Machine-learning estimates, not calculations

formula, functional, remark, ideal work of separation [J/m^2]
Im-3m W(111) on P63/mmc Ho(10-10), surrogate r2SCAN+rVV10, -, 3.86
Pm-3m SrHg(100) on Fd-3m YNi2(110), surrogate r2SCAN+rVV10, -, 2.28
Fm-3m Ir(100) on Pnnm CaCl2(010), surrogate r2SCAN+rVV10, this method failed a lab check: work of separation, 0.9
β-Ta2N(10-10) on top of L12 ScRh3(111), surrogate r2SCAN+rVV10, -, 4.38
CrSi2-type NbGe2(10-11) on top of rhombohedral InSe(0001), surrogate r2SCAN+rVV10, this method failed a lab check: work of separation, 0.44
face-centered cubic Al(110) on top of D0a Cu3Al(001), surrogate r2SCAN+rVV10, -, 2.37
Ca(001) bonded to andalusite-type Al2SiO5(001), surrogate r2SCAN+rVV10, this method failed a lab check: a work of adhesion's change between two substrates, 1.76
body-centered cubic Li(111) on top of orthorhombic PtGe2(010), surrogate r2SCAN+rVV10, -, 2.18
Fm-3m PbS(100) on I4/mmm Sr3Ti2O7(001), surrogate r2SCAN+rVV10, -, 0.58
tetragonal MoB(001) on top of tetragonal Zr3GeO8(001), surrogate r2SCAN+rVV10, this method failed a lab check: work of separation, 1.54
tetragonal TiAlN2(001) [rock salt (100)] on top of rhombohedral Pt3Te4(0001), surrogate r2SCAN+rVV10, -, 1.38
cubic ZrRu(100) on top of hexagonal TaSi2(0001), surrogate r2SCAN+rVV10, -, 4.89
cubic BeS(110) on top of monoclinic LaNbO4(110), surrogate r2SCAN+rVV10, -, 0.85
CuZn(110) bonded to TiAl-terminated antiperovskite-type Ti3AlC(001), surrogate r2SCAN+rVV10, "this method has passed no lab check, and failed one on pairs that react", 2.72
MgCu2-type ZrW2(110) on top of cubic ZrMo2(110), surrogate r2SCAN+rVV10, -, 6.77
Co2Si-type Ni2Ge(001) on top of scheelite-type CaWO4(001), surrogate r2SCAN+rVV10, this method failed a lab check: work of separation, 0.89